# Output of a DFT surrogate for real and hypothetical materials (not calculations)

single-layer MoS<sub>2</sub>/Mg (0001)
functional: ML-r2SCAN+rVV10 with HSE06 band edges
remark: this method failed a lab check
electron barrier: 0.4 eV

single-layer Bi<sub>2</sub>Te<sub>3</sub>/As (01-12)
functional: ML-r2SCAN+rVV10 with HSE06 band edges
remark: this method failed a lab check
electron barrier: -0.5 eV

single-layer GaSe/Ta<sub>2</sub>Se
functional: ML-r2SCAN+rVV10 with HSE06 band edges
remark: this method failed a lab check
electron barrier: 0.5 eV

monolayer ZrS3 on Cu3Au(111)
functional: ML-r2SCAN+rVV10 with HSE06 band edges
remark: this method failed a lab check
electron barrier: 0.1 eV